Values estimated by a neural network for possibly hypothetical materials

compound, space group, system, functional, remark, result
Zr2S, Cmc21, -, ML-r2SCAN+rVV10, -, shear modulus 65 GPa
La2UO6, P21/c, -, ML-r²SCAN, -, mean electron mass 32 electron masses
NaBaGaWO6, P4/nmm, (211) surface, ML-r²SCAN, -, surface energy 0.97 J/m²
a-Al14.3Si11.6La7.4Mg5.4O61.2, -, -, ML-HSE06, a learned potential made the glass, estimated gap with tail states 5.51 eV
a-Al17.3Si11.7Y8.7O62.3, -, -, ML-r²SCAN, a learned potential made the glass, estimated gap with tail states 4.49 eV
Hf3SiO, Cm, -, ML-GGA-PBEsol, -, resistivity at 300 K 50 μΩ cm
Li7Ta(SeO4)6, R-3, -, ML-r²SCAN, -, electronic permittivity 2.85
LaMoPt11, Imm2, -, ML-r²SCAN, -, plasma frequency 3.28 eV
Mn2PdPt, Cmmm, -, ML-r²SCAN, -, plasma frequency 3.01 eV
BaTi5O11, P21/c, -, ML-r2SCAN and HSE06, -, static permittivity 47.0
BiIn2Se4, P4/nnc, "I on Se's site, in the growth that favours it most", ML-r2SCAN+rVV10 with HSE06 band edges, further charges may be stable, formation energy with Fermi level in mid gap 0.82 eV
Mo, Im-3m, dilute Bi solute, ML-r²SCAN, -, heat of solution from its element 2.33 eV